# Properties predicted by machine learning for known or invented materials (not calculations)

Cs3ZnCl5 [I4/mcm, No. 140] by ML-r²SCAN+rVV10 -> θ_Debye 173 K
Cs2MoBrCl5 [I4mm, No. 107] by ML-r²SCAN+U+rVV10 -> fractional change in magnetic moment per fractional change in volume 0.08
AcRh2 [Fd-3m, No. 227] by ML-DFT (r2SCAN) -> −ε1/ε2 at 633 nm 0.35
Mg3B2N4 [Cmce, No. 64] by ML-DFT (r2SCAN) -> ω_max 1849 1/cm